Surrogate-model predictions for real and hypothetical materials

amorphous Si95Mg5 oxynitride with 12% N; an ML model of a learned potential; specific mass: 2.35 g/cc
glassy Si0.59La0.34Y0.07O0.954N0.56; an ML model of a learned potential; specific mass: 4.42 g/cc
glassy Al0.74Y0.21Sc0.05O0.947N0.368; an ML model of a learned potential; specific mass: 3.61 g/cc
amorphous S96La4 oxide; an ML model of a learned potential; specific mass: 3.01 g/cc
glassy Ge31Sb10Te59; an ML model of a learned potential; specific mass: 5.64 g/cc
amorphous Ge37As19Se26S18; an ML model of a learned potential; specific mass: 4.19 g/cc
amorphous As51Ge8S41; an ML model of a learned potential; specific mass: 3.43 g/cc
glassy Si0.48Ti0.41Sr0.11O1.752N0.092; an ML model of a learned potential; specific mass: 3.22 g/cc
glassy 26.7Al2O3·26La2O3·47.3SiO2; an ML model of a learned potential; specific mass: 4.07 g/cc
glassy Ge16Si16As11Te50Se7; an ML model of a learned potential; specific mass: 4.64 g/cc
amorphous As45Ge10S36Se9; an ML model of a learned potential; specific mass: 3.51 g/cc
glassy Ge21Sb42S37; an ML model of a learned potential; specific mass: 4.60 g/cc
glassy (SiO2)0.76(TiO2)0.24; an ML model of a learned potential; specific mass: 2.42 g/cc
glassy 41.6Al2O3·54SiO2·4.4Sc2O3; an ML model of a learned potential; specific mass: 2.65 g/cc
glassy Si10Se79S11; an ML model of a learned potential; specific mass: 3.57 g/cc
glassy Ga21Si38Te26S15; an ML model of a learned potential; specific mass: 3.98 g/cc
amorphous Si86Mg14 oxide; an ML model of a learned potential; specific mass: 2.26 g/cc
glassy Ge8Sb14Se78; an ML model of a learned potential; specific mass: 4.52 g/cc
glassy 83.7GeO2·11Al2O3·5.2Y2O3; an ML model of a learned potential; specific mass: 3.47 g/cc
amorphous Si78Sr22 oxynitride with 35% N; an ML model of a learned potential; specific mass: 3.08 g/cc
glassy Si0.86Mg0.07Ta0.07O1.196N0.513; an ML model of a learned potential; specific mass: 3.02 g/cc
glassy Ge31As37Te27Se5; an ML model of a learned potential; specific mass: 5.01 g/cc
amorphous S34Sr32Ta26Y8 oxide; an ML model of a learned potential; specific mass: 4.86 g/cc
glassy Ge24Sb19Se57; an ML model of a learned potential; specific mass: 4.65 g/cc
glassy 64.2SiO2·23.5Al2O3·12.3TiO2; an ML model of a learned potential; specific mass: 2.46 g/cc
amorphous Mg59Al24As17 oxide; an ML model of a learned potential; specific mass: 3.18 g/cc
amorphous Sc78Al22 oxynitride with 19% N; an ML model of a learned potential; specific mass: 3.73 g/cc
amorphous La58Si39Sc3 oxide; an ML model of a learned potential; specific mass: 4.95 g/cc
glassy Si0.49Mg0.44Y0.07O0.827N0.465; an ML model of a learned potential; specific mass: 3.04 g/cc
glassy Si0.61La0.31Mg0.08O1.015N0.5; an ML model of a learned potential; specific mass: 4.13 g/cc
amorphous As51Te49; an ML model of a learned potential; specific mass: 5.33 g/cc
glassy 54.7MgO·23.3Al2O3·10La2O3·12SiO2; an ML model of a learned potential; specific mass: 3.59 g/cc